compound; symmetry; method; remark; result
Pb3Y on amorphous HfSiO4; -; ML-r2SCAN meta-GGA; a learned potential made the glass; unrelaxed W_sep 0.70 J/m2
La₄SiSb₂S; P2/m, No. 10; ML-r2SCAN+rVV10; -; predicted energy gap 0.00 eV
sodium iron ruthenium bromide (NaFeRuBr₈); P2₁2₁2, No. 18; ML-r2SCAN+U+rVV10; -; effective hole mass 5.4 m_e
magnesium aluminum oxide (Mg₅Al₆O₁₄); P2/m, No. 10; ML-r2SCAN meta-GGA; -; modulus of rigidity 115 GPa